Surrogate-model predictions for materials that may not exist (not first-principles results)

[ML-r2SCAN] MgIr electrode on a-ZrO2 (remark: a learned potential made the glass): work per unit area to separate the interface without relaxation = 2.74 J/m²
[ML-r2SCAN] amorphous B oxynitride with 14% N (remark: a learned potential made the glass): low-frequency dielectric constant = 3.84
[an ML model of the study of adsorption in HSE06 (starting from r2SCAN's structures)] (010)-oriented Nb2CrSi2 surface (Immm): oxygen adsorption energy calculated with the HSE06 hybrid functional = -1.82 eV
[ML-HSE06] ZnAlAsO4 (Cmcm): electronic contribution to the dielectric constant = 3.47
[ML-r2SCAN] amorphous La75B19Zr6 oxide (remark: a learned potential made the glass): low-frequency dielectric constant = 23.1
[ML-HSE06] Y3CuGeSe7 (P6_3), Mg dopant on a Cu site (MgCu) (remark: further charges may be stable): trap level E_t − E_v (+/0) = 2.10 eV
[ML-r2SCAN+D3] amorphous Sb18Ge14Te68 (remark: a learned potential made the glass): estimated energy gap excluding band tails = 0.91 eV
[ML-r2SCAN+D3] amorphous Si39Sb19Te42 (remark: a learned potential made the glass): formation energy E_f = 0.05 eV/atom
[ML-r2SCAN] Ga5Ta2O12 (P-1): estimated E_g = 0.93 eV
[ML-HSE06 with spin–orbit coupling] junction between In0.0625Al0.4375Ga0.5N and Al0.875In0.125N (substrate: GaN(0001)) (remark: this method failed a lab check): band offset CBM(In0.125Al0.875N) − CBM(In0.0625Al0.4375Ga0.5N) = 0.33 eV
[ML-r2SCAN+rVV10] osmium(0001)/ML α-In2Se3 (octahedral indium down) contact: energy per unit area to separate the interface into unrelaxed slabs = 2.54 J/m²
[ML-r2SCAN] La4MgBe24SnPt6 (P4/mmm): enthalpy of formation = -0.45 eV/atom
[ML-HSE06 with spin–orbit coupling] junction between Al0.4375In0.5625P and Al0.6875Ga0.3125P0.8125Sb0.1875 (substrate: GaAs(110)) (remark: this method failed a lab check): band offset VBM(In0.5625Al0.4375P) − VBM(Al0.6875Ga0.3125P0.8125Sb0.1875) = -0.36 eV
[ML-r2SCAN] CrPdSi4 (C222): enthalpy of formation = -0.10 eV/atom
[ML-r2SCAN] Cs8HfCr6O24 (C2/m): enthalpy of formation = -2.26 eV/atom
[ML-r2SCAN] SrGa2O4 (P321): B_0 = 98 GPa